compound	symmetry	case	functional	remark	result
amorphous scandium-zirconium-selenium (30 at.% Sc, 12 at.% Zr and 58 at.% Se)	-	-	ML-r2SCAN+rVV10	a learned potential made the glass	density 4.67 g/cm³
BaRhGa2Si	Cmcm	-	ML-r2SCAN	-	predicted band-gap energy 0.00 eV
MgCdZn2S4	I-4	-	ML-r2SCAN+rVV10	-	bulk elastic modulus 71 GPa
Mg2ZrIr	P4/mmm	-	ML-r2SCAN	-	predicted band-gap energy 0.00 eV
orthorhombic LaScO3 (100) grown on rhombohedral GaGeTe (0001)	-	-	ML-r2SCAN+rVV10 with HSE06 band edges	-	valence band offset Ev(LaScO3) − Ev(GaGeTe) -2.12 eV
(10-10) HfCrSi surface	P-62m	-	ML-PBEsol	-	E_surf 2.74 J/m²
nickel-boron glass (78 at.% Ni and 22 at.% B, 2.146 g/cc)	-	-	ML-r2SCAN+rVV10	a learned potential made the glass	tensile modulus 151 GPa
Ca3AlP3	P2_1/c	point defect O(P)	ML-r2SCAN with HSE06 band edges	further charges may be stable	(1−/0) level relative to the valence band maximum 1.94 eV